Calculated results with some random noise added

4H-SiC, magnesium-for-silicon substitution neighboring interstitial carbon by approximate HSE06 (remark: Mg_Si–C_i can rearrange into a lower defect) => (−/2−) CTL below the CBM 0.98 eV
theta-Al₂O₃, silicon-for-aluminum substitution neighboring an oxygen vacancy by approximate HSE06 => (0/−) CTL below the CBM 0.5 eV